formula  space group  functional  ν
Nb4Pa2Ra7O21  R-3m, rhombohedral  ML-r²SCAN  0.30
MgGeAs4O12  I4_1/amd, tetragonal  ML-r2SCAN+U  0.29
PdAu3  Pm-3m, cubic  ML-r²SCAN  0.42
TaBaF7  P2_1/m, monoclinic  ML-r²SCAN  0.29